Formula & Space group & Case & Method & Remark & Result \\
\hline
CuAu(101) on top of MgF$_{2}$(101) & - & - & ML-r²SCAN+rVV10 & this method failed a lab check & work of separation 0.48 J/m² \\
Ni$_{4}$Be$_{3}$Al & Pmma & (111) facet & ML-r2SCAN & - & adsorption energy of C by r2SCAN 2.19 eV \\